These calculated values have been blurred a little, so none is exact.

What does approximate r²SCAN with HSE06 band edges give for the Schottky barrier Φ_n of Cd2SeTe(110) contacted by CrSi (remark: this method failed a lab check: a barrier's change between two contacts on one III–V crystal; this method failed a lab check: a barrier's change between two nitrides or other such compounds on Si or Ge)? about 0.02 eV.
For Si(001) contacted by Ca5Si3, with Pd segregation (remark: this method failed its lab check), the approximate r²SCAN with HSE06 band edges Schottky barrier Φ_n is 0.9 eV.
At the approximate r²SCAN with HSE06 band edges level, the Schottky barrier Φ_n for 4H-SiC(0001) contacted by AuCu (remark: this method failed its lab check) is about 1.56 eV.
Method: approximate r²SCAN+rVV10 with HSE06 band edges; property: Schottky barrier Φ_n; structure: PtSe2(0001) [P-3m1] on an AlSb(110) [F-43m] substrate (remark: this method failed a lab check: a barrier's change between two metals on one substrate); value: 1.27 eV.
If approximate r²SCAN+rVV10 with HSE06 band edges is used for MgO(110) covered by K(110), the resulting Schottky barrier Φ_n is 2.6 eV.
With approximate r²SCAN with HSE06 band edges, the Schottky barrier Φ_n for Si(001) contacted by Ni2P (remark: this method failed its lab check) is about 0.41 eV.
